Surrogate-model predictions for materials that may not exist.

| compound | symmetry | system | theory | remark | result |
|---|---|---|---|---|---|
| BaAg4Sb2 (barium silver antimonide) | R-3m, #166 | (0001)-oriented surface | ML-DFT (r2SCAN) | - | work function 1.86 eV |
| ErAu/GaAs(110) interface | - | - | ML-r2SCAN with HSE06 band edges | this method failed a lab check; 4f levels left out | n-type Schottky barrier height 0.46 eV |